Rb8Hf4MoW3N16 (space group P3m1) by ML-r2SCAN shifted to the HSE06 gap → predicted absorption edge offset above Eg 0.234 eV